Rough figures, taken from calculations and perturbed at random

1. polar orthorhombic HfO2 (Pca21), W incorporated on the Hf sublattice (WHf): approximate HSE (1+/0) CTL above the VBM 3.23 eV
2. wurtzite GaN, As–Fe complex (AsN–FeGa): approximate HSE (1+/0) CTL above the VBM 1.24 eV
3. monoclinic ZrO2, Sc–Ti complex (ScZr–TiZr): approximate HSE (remark: the host may rearrange around Sc_Zr–Ti_Zr(+1)) association energy for (Sc_Zr–Ti_Zr)[1+] formed from Sc_Zr[0] + Ti_Zr[1+] (> 0 is attractive) -0.13 eV
4. α-quartz GeO2 (P3121), migration of the Al interstitial, triply positive: approximate HSE [0 0 1] migration barrier 0.26 eV
5. beta-Ga2O3 (C2/m), Ca on Ga's site next to a vacancy of O: approximate HSE association energy for (Ca_Ga–V_O)[1-] formed from Ca_Ga[1-] + V_O[0] (> 0 is attractive) 1.15 eV
6. α-Al2O3 (R-3c), C–Hf complex (CAl–HfAl): approximate HSE (remark: C_Al–Hf_Al(-3) has rearranged away from the named sites; the host may rearrange around C_Al–Hf_Al(-3); C_Al–Hf_Al(-4) can rearrange into a lower defect; C_Al–Hf_Al(-4) has rearranged away from the named sites; the host may rearrange around C_Al–Hf_Al(-4); C_Al–Hf_Al(-4) may not be converged) (3-/4-) CTL below the CBM 1.48 eV
7. 4H-SiC (P63mc), B on C's site next to P on C's site: approximate HSE association energy for (B_C–P_C)[0] formed from B_C[1-] + P_C[1+] (> 0 is attractive) 0.56 eV
8. w-AlN, Hf–vacancy complex (HfAl–VAl): approximate HSE (1+/0) CTL below the CBM 4.34 eV